ML estimates for real and hypothetical materials:

[ML-DFT (r2SCAN)] tetragonal Ba5Cu2O8 (space group I4/mmm, No. 139): optical birefringence = 0.26
[ML-DFT (r2SCAN)] orthorhombic TbPdSb (space group Pnma, No. 62): reflectivity at 633 nm = 46 %
[ML-DFT (r2SCAN)] tetragonal Ba3Ga29Rh14 (space group I4/mmm, No. 139): ρ = 8.1 g/cm³
[ML-r2SCAN+rVV10] orthorhombic Y3RuSb (space group Pnma, No. 62): density of states at the Fermi level with spin-orbit coupling = 0.58 per eV per atom
[ML-r2SCAN+rVV10] Pd(001)/MoC(10−11) stack (remark: this method failed a lab check): contact angle = 4 °
[ML-DFT (r2SCAN)] Ba3Al3Zn2Ga4Ir3 (space group Pmc21): Debye velocity = 2.4 km/s
[ML-r2SCAN+rVV10] trigonal BaCa2As2 (space group P-3m1, No. 164), at 300 K: volumetric heat capacity at constant volume = 1.2 MJ/(m³ K)
[ML-r2SCAN+rVV10] monoclinic Ca2Bi10O17 (space group Cm, No. 8): modulus of elasticity in tension = 62 GPa
[ML-r2SCAN+rVV10 shifted to the HSE06 gap] CsTl3U2S6 (space group C2/m): predicted E_onset − E_g = 0.13 eV
[ML-DFT (r2SCAN)] tetragonal Y2TaFeSi2 (space group P-4m2, No. 115): transport spin polarization = 14 %
[ML-r2SCAN+rVV10] orthorhombic K2PdTe2 (space group Immm, No. 71): Debye velocity = 1.9 km/s
[ML-r2SCAN+rVV10] EuBr2F (space group P63/mmc): max. plasma freq. = 1.0 eV
[ML-r2SCAN+rVV10] tetragonal Sn4PdSe4 (space group I4/m, No. 87): Im ε_inter at ħω = 1.5 eV = 22
[ML-r2SCAN+rVV10] La6Y24Bi2Te10As6P9 (space group P-6m2): elastic stiffness constant C44 = 57 GPa
[ML-r2SCAN+U] monoclinic Sn2CoMoO6 (space group P21/c, No. 14), at 300 K: lattice contribution to the thermal diffusivity = 0.8 mm²/s
[ML-r2SCAN+rVV10] tetragonal TiPb2Se2S2 (space group P-4m2, No. 115): valence-band density-of-states effective mass = 0.7 mₑ
[ML-DFT (r2SCAN)] NdRu2O5 (space group P2/c): V/N = 12 Å^3/atom
[ML-HSE06 with spin–orbit coupling] AlAs0.0625P0.9375/Al0.4375Ga0.5625As0.9375Sb0.0625 on GaAs(001): predicted bandgap of AlAs0.0625P0.9375 = 1.9 eV
[ML-r2SCAN+U shifted to the HSE06 gap] trigonal LiSnAlF6 (space group P-31c, No. 163): predicted E_onset − E_g = 0.15 eV
[ML-r2SCAN+U shifted to the HSE06 gap] Fe2MoO6 (space group Cmc21): α_dir(589 nm) = 0 per μm
[ML-DFT (r2SCAN)] monoclinic GaSbSi (space group P21/c, No. 14): predicted E_g (direct) = 0.6 eV
[ML-r2SCAN+rVV10] monoclinic BaYbGeSe2S2 (space group P21/c, No. 14): F_vib including zero-point energy at 50 K = 27 meV per atom
[ML-r2SCAN+rVV10] orthorhombic Pr4Bi2AsTe (space group Imma, No. 74): Im ε_inter at ħω = 1.25 eV = 5.2
[ML-DFT (r2SCAN)] tetragonal Ti5Ru4Ag (space group P4/mmm, No. 123): Im ε_inter at ħω = 0.5 eV = 52